Compound & Symmetry & Case & Functional & Remark & Result \\
\hline
AgIn₂AsS₂ & I4̄m2 & Mg on the In site & ML-r2SCAN+rVV10 with HSE06 band edges & further charges may be stable & charge-state transition level (−/0) referenced to the VBM 0.06 eV \\
La₂Rh₃RuGe₄ & P4̄m2 & - & ML-DFT (r2SCAN) & - & unscreened plasma frequency 3.72 eV \\
LuPdO3 & Pnma & (100) surface, from the bulk band edges & ML-r2SCAN+U & - & ionization potential (IP) 5.67 eV \\
Ga₂Mg₁₂Cd₄InFeSe₁₈ & P1 & - & ML-DFT (r2SCAN) & - & predicted Eg 0.65 eV \\
Ti₄PaAl₅(1 0 1) slab & I4/m & - & ML-DFT (r2SCAN) & - & work function Φ 3.92 eV \\
Li3Ga4Co2F18 & P3 & - & ML-HSE06, on the structure from r2SCAN+U & - & ε∞ 2.21 \\
AsS₂ homobilayer & - & - & ML-r2SCAN+rVV10 & this method failed a lab check & separation energy per unit area 0.286 J/m^2 \\
Sr₃Mo₂Ir & P4/mmm & - & ML-DFT (r2SCAN) & - & modulus of elasticity in shear 18.2 GPa \\